Learned estimates of DFT results for materials that may not exist (not first-principles results).

With ML-r2SCAN meta-GGA, we obtain for BaBi2Tl2O7 (C2) (at 300 K) a lattice thermal conductivity without isotope scattering of 1.22 W m-1 K-1.
Calculations on ScAl3Ir4 (Pmmm) with ML-r2SCAN meta-GGA yield a plasma frequency ω<sub>p</sub> of 3.79 eV.
With ML-HSE06 hybrid DFT, we obtain for the (20-23) surface plane of Ga<sub>2</sub>SrP<sub>2</sub> (P6<sub>3</sub>/mmc) (from the bulk band edges) an ionization potential of 2.93 eV.
With ML-r2SCAN meta-GGA, we obtain for TiV on amorphous Al2O3 with 4.5 O/nm² between them (remark: a learned potential made the glass; this method failed a lab check) an effective metal work function of 3.72 eV.
Calculations on the (010) surface plane of Ni<sub>3</sub>InAl<sub>3</sub>La<sub>2</sub>O<sub>12</sub> (Cmcm) (from the bulk band edges) with ML-r2SCAN meta-GGA yield an ionization potential of 6.09 eV.
Calculations on a neutral Se monovacancy in Mn<sub>2</sub>CsSe<sub>3</sub> (Cmcm) (Se-rich) with ML-r2SCAN+rVV10 yield a ΔE<sub>f</sub> of 2.03 eV.
With ML-HSE06 hybrid DFT, we obtain for Np<sub>2</sub>OCl<sub>8</sub> (Immm) a predicted VBM–CBM gap of 2.43 eV.
Calculations on the (112) surface plane of Mg<sub>5</sub>YGe (I4/mmm) with ML-r2SCAN meta-GGA yield a work function of 3.74 eV.
Calculations on Cs3TiSiO2F7 (C2/c) with ML-HSE06 hybrid DFT yield a predicted VBM–CBM gap of 5.81 eV.
With ML-r2SCAN meta-GGA, we obtain for an isolated Ti impurity in fcc Mg a solution energy E<sub>sol</sub> (elemental solute reference) of 0.76 eV.
With ML-r2SCAN meta-GGA, we obtain for SrLaGa3O7 (Cmm2) (remark: without LO-TO splitting) a highest optical phonon frequency at Γ of 798 cm-1.
Calculations on ZnSr<sub>3</sub>Ge<sub>2</sub>O<sub>8</sub> (C2/c) (T = 300 K) with ML-r2SCAN meta-GGA yield a lattice thermal conductivity without isotope scattering of 1.25 W m-1 K-1.
Calculations on bilayer MgAsSe<sub>3</sub> with ML-r2SCAN+rVV10 (remark: this method failed a lab check) yield a reversible work of separation per unit interface area of 0.242 J/m².
With ML-r2SCAN meta-GGA, we obtain for AlNb/a-SiO<sub>2</sub> (remark: a learned potential made the glass; this method failed a lab check) an effective metal work function of 4.00 eV.
With ML-r2SCAN meta-GGA, we obtain for H-terminated diamond(110) contacted by BeCu an interfacial energy of 0.92 J/m².
Calculations on the (010) surface plane of InPdLa (Pnma) with ML-RPBE yield a RPBE-calculated hydrogen adsorption energy ΔE_H* of -0.39 eV.
With ML-r2SCAN meta-GGA, we obtain for ZnAg<sub>5</sub> (P-62m) a K<sub>0</sub> of 105 GPa.
With ML-r2SCAN+rVV10, we obtain for MoSi-terminated Mo<sub>3</sub>Si(001) covered by Ni(001) (remark: this method failed a lab check) an interfacial cleavage energy of 4.53 J/m².
With ML-r2SCAN+rVV10, we obtain for amorphous B49Si22Ca22C7 oxide (remark: a learned potential made the glass) a tensile modulus of 53 GPa.
With ML-r2SCAN meta-GGA, we obtain for crystalline HfIr on amorphous HfSiO4 (remark: a learned potential made the glass; this method failed a lab check) an effective metal work function of 4.20 eV.
With ML-r2SCAN+rVV10, we obtain for 47Ta<sub>2</sub>O<sub>5</sub>·44Nb<sub>2</sub>O<sub>5</sub>·9Y<sub>2</sub>O<sub>3</sub> glass (remark: a learned potential made the glass) an energy of formation ΔE<sub>f</sub> of -3.01 eV per atom.
With ML-r2SCAN meta-GGA, we obtain for diamond(110) contacted by LaRu<sub>2</sub> an interfacial energy of 3.40 J/m².
Calculations on a neutral Te monovacancy in TlScTe<sub>3</sub> (Cmc2<sub>1</sub>) (Te-rich) with ML-HSE06+D3 yield a ΔE<sub>f</sub> of 1.20 eV.
With ML-r2SCAN meta-GGA, we obtain for EuLiH<sub>3</sub> (Cc) a m<sub>h</sub> of 13.2 m0.
Calculations on the (001) surface plane of PtHg<sub>2</sub>CuSe<sub>4</sub> (I-42m) with ML-r2SCAN+rVV10 yield a surface energy γ of 0.41 J/m².
With ML-HSE06 hybrid DFT, we obtain for Ge<sub>24</sub>Si<sub>28</sub>As<sub>7</sub>Te<sub>41</sub> glass (remark: a learned potential made the glass) a predicted E<sub>g</sub> (without band tails) of 1.47 eV.
Calculations on CoLa<sub>2</sub>SrO<sub>6</sub> (P2<sub>1</sub>) with ML-r2SCAN+U and PBEsol+U yield a static k value of 23.7.
With ML-r2SCAN+rVV10 with HSE06 band edges, we obtain for F-43m TiPtSn(110) on I41/amd BaCu2O2(001) a valence band offset (film relative to the substrate) of 1.58 eV.
With ML-r2SCAN meta-GGA, we obtain for the (11-1) surface plane of Bi<sub>4</sub>HgIr<sub>6</sub>Sr (P-1) a work function of 3.95 eV.
With ML-r2SCAN meta-GGA, we obtain for Bi<sub>2</sub>PmO<sub>4</sub>I (P4/mmm) an electron band mass of 0.241 m0.
With ML-DFT (PBEsol), we obtain for the (11-20) surface of V3O2 (P3) a surface energy γ of 2.04 J/m².
Calculations on VAu2 on F-terminated diamond(001) with ML-r2SCAN with HSE06 band edges (remark: this method failed a lab check) yield an electron injection barrier of 1.39 eV.